ML estimates for possibly hypothetical materials:

ML-r²SCAN+rVV10 with HSE06 band edges gives the CdSe(110) [F-43m]/HfZrO4(001) [P-1] [baddeleyite (001)] heterojunction a valence offset (film less substrate) of 2.07 eV.
ML-r²SCAN+rVV10 gives Zn4HgTe5 (zinc mercury telluride) (P2_1) (temperature: 300) a mean lattice thermal conductivity with one isotope of each element at 300 K by the Boltzmann equation in r2SCAN of 2.43 W/(m K).
ML-r²SCAN+rVV10 with HSE06 band edges predicts that Cmce Ga(001) on Pm-3m BaSnO3(110), fit 3 (remark: this method failed a lab check) has an electron barrier of -0.50 eV.
ML-DFT (r2SCAN) gives Hf2IrPtSnBi (Pmm2) (temperature: 300) a mean lattice thermal conductivity with one isotope of each element at 300 K by the Boltzmann equation in r2SCAN of 10.7 W/(m K).
ML-DFT (r2SCAN) predicts that Ca2Cu3Bi intermetallic (Cmmm) has a predicted band gap of 0.00 eV.
ML-DFT (r2SCAN) gives an amorphous SiO2/HfO2 gate stack with 50% Ca–50% P oxide dipole layer (remark: a learned potential made the glass; this method failed a lab check; the HfO2 is largely crystalline) a threshold shift of -0.561 V.
ML-DFT (r2SCAN) predicts that Ta4ZnAl5 (Immm) has a formation energy of -0.26 eV per atom.
ML-HSE06 with spin–orbit coupling predicts that GaAs1−xSbx (x = 0.0625)/In0.6875Al0.125Ga0.1875As (substrate: AlAs(001)) (remark: this method failed a lab check) has an electron barrier from the first layer into the second of -0.31 eV.
ML-r²SCAN with HSE06 band edges predicts that CaAg/SiGe(110) (remark: this method failed a lab check) has an electron barrier of 0.67 eV.
ML-HSE06 with spin–orbit coupling predicts that Hg0.0625Zn0.9375S0.875Se0.125/AlxGa1−xAs (x = 0.5) (substrate: GaAs(001)) (remark: this method failed a lab check) has an electron barrier from the first layer into the second of 0.46 eV.
ML-r²SCAN+D4 predicts that LuCdBiTe2S2 (P-1) has a shear modulus of 19.0 GPa.
ML-r²SCAN with HSE06 band edges gives Ni2Si/diamond(001) (remark: this method failed a lab check) an electron barrier of 4.60 eV.
ML-DFT (r2SCAN) gives LaScTi2Ge3Ru (Fmm2) a predicted band gap of 0.00 eV.
ML-hybrid DFT (HSE06) gives SrLaScTe4 (strontium lanthanum scandium telluride) (I2_12_12_1) a formation energy of -1.68 eV per atom.
ML-r²SCAN+rVV10 with HSE06 band edges predicts that Pd(110) [Fm-3m] on top of KAlF4(102) [P4/mbm] (remark: this method failed a lab check) has an electron barrier of 3.54 eV.
ML-hybrid DFT (HSE06) gives B5IrTe12 (P4/mbm) a predicted band gap of 0.65 eV.